Estimated by a model fitted to DFT

| Compound | Space group | System | Method | Remark | Result |
|---|---|---|---|---|---|
| ZB GaAs | - | complex of Ga-site Cu and the Cl interstitial | ML-estimated HSE06 | shallow levels aren't counted | donor level (+/0) above Ev 0.03 eV |
| θ-Al2O3 | C2/m | C on O's site next to Se on O's site | surrogate HSE06 | shallow levels aren't counted | transition level (4+/2+) above Ev 1.46 eV |